Surrogate-model predictions

According to estimated HSE06, substitutional N on the O site next to substitutional W on the Zr site in monoclinic ZrO2 [P21/c] (remark: shallow levels aren't counted) has a 0/-1 charge-state transition energy above the VBM of 4.05 eV. According to ML-estimated r2SCAN, In in interstitial configuration in the +1 charge state in monoclinic HfO2 has a long-range migration barrier of 2.2 eV.